Machine-learning estimates, not calculations

Cu3Ge(001)/CdSiAs2(110) interface | surrogate r2SCAN+rVV10 (remark: this method failed a lab check: work of separation) | work of separation (WoS) 1.39 J/m^2
Ti5Si3(10-11)/TiTc(110) interface | surrogate r2SCAN+rVV10 | work of separation (WoS) 4.15 J/m^2
K(110)/CaF2(110) interface | surrogate r2SCAN+rVV10 (remark: this method failed a lab check: work of separation) | work of separation (WoS) 0.37 J/m^2
TaGe2(10-10)/HfRu(100) interface | surrogate r2SCAN+rVV10 | work of separation (WoS) 4.22 J/m^2
MgPd(110)/PdCu3(111) interface | surrogate r2SCAN+rVV10 | work of separation (WoS) 3.01 J/m^2
Ti9Se2(100)/NbIr3(110) interface | surrogate r2SCAN+rVV10 | work of separation (WoS) 5.86 J/m^2
Fd-3m Si(100) on I-42m Cu2CdSiTe4(001) | surrogate r2SCAN+rVV10 | work of separation (WoS) 1.1 J/m^2
Mg2Ge(110)/hexagonal MoTe2(0001) interface | surrogate r2SCAN+rVV10 | work of separation (WoS) 0.42 J/m^2
NbPd3(112)/ThN(100) interface | surrogate r2SCAN+rVV10 | work of separation (WoS) 2.72 J/m^2
Im-3m Na(111) on P63mc BeO(10-10) | surrogate r2SCAN+rVV10 (remark: this method failed a lab check: work of separation) | work of separation (WoS) 0.5 J/m^2
P63/mmc Ho(0001) on Fd-3m LaMg2(100) | surrogate r2SCAN+rVV10 | work of separation (WoS) 2.08 J/m^2
NbSb2(10-1)/Pt3Si(110) interface | surrogate r2SCAN+rVV10 | work of separation (WoS) 1.91 J/m^2
P21/m PbTi3O7(100) on F-43m CuCl(110) | surrogate r2SCAN+rVV10 | work of separation (WoS) 0.55 J/m^2
Fm-3m Ir(111) on R-3m RbSmO2(0001) | surrogate r2SCAN+rVV10 (remark: this method failed a lab check: work of separation) | work of separation (WoS) 0.63 J/m^2
I41/amd Mo2N(001) on Cmcm HfGe2(001) | surrogate r2SCAN+rVV10 | work of separation (WoS) 2.66 J/m^2
fcc Co(111)/HoRh(111) interface | surrogate r2SCAN+rVV10 | work of separation (WoS) 3.49 J/m^2
V2MoO8(010)/SrCN2(11-20) interface | surrogate r2SCAN+rVV10 | work of separation (WoS) 0.91 J/m^2
AgCuS(010)/Ag2ZnSnS4(001) interface | surrogate r2SCAN+rVV10 | work of separation (WoS) 0.4 J/m^2
TmMg(110)/Tl(0001) interface | surrogate r2SCAN+rVV10 | work of separation (WoS) 1.72 J/m^2
SrMg2N2(0001)/CdBr2(0001) [4H polytype] interface | surrogate r2SCAN+rVV10 | work of separation (WoS) 0.31 J/m^2
Ta2AlC(0001)/BaNbO3(100) interface | surrogate r2SCAN+rVV10 | work of separation (WoS) 2.71 J/m^2
Fddd Sc2S3(001) on Fm-3m Ar(110) | surrogate r2SCAN+rVV10 | work of separation (WoS) 0.18 J/m^2
F-43m GaAs(111)B on Fm-3m CaF2(111) | surrogate r2SCAN+rVV10 | work of separation (WoS) 0.42 J/m^2
LiI(100)/ZnAl2Te4(100) interface | surrogate r2SCAN+rVV10 | work of separation (WoS) 0.18 J/m^2
NiMnSb(111)/YCo5(0001) interface | surrogate r2SCAN+rVV10 | work of separation (WoS) 3.93 J/m^2
In(001)/TiW(111) [bcc (111)] interface | surrogate r2SCAN+rVV10 | work of separation (WoS) 2.77 J/m^2
Pt(111)/ZrS2(0001) interface | surrogate r2SCAN+rVV10 (remark: this method failed a lab check: work of separation) | work of separation (WoS) 1.07 J/m^2
P63/mmc Hf(10-11) on R3m MoS2(0001) | surrogate r2SCAN+rVV10 (remark: this method failed a lab check: work of separation) | work of separation (WoS) 2.62 J/m^2
YB2(11-20)/Ni2Si(101) interface | surrogate r2SCAN+rVV10 | work of separation (WoS) 3.4 J/m^2
TiSb2(101)/Ta2AlC(0001) interface | surrogate r2SCAN+rVV10 | work of separation (WoS) 3.54 J/m^2
P6/mmm LaCu2(0001) on I4/mcm CuAl2(101) | surrogate r2SCAN+rVV10 | work of separation (WoS) 2.88 J/m^2
Fm-3m Fe3Si(111) on Im-3m Nb(100) | surrogate r2SCAN+rVV10 | work of separation (WoS) 4.77 J/m^2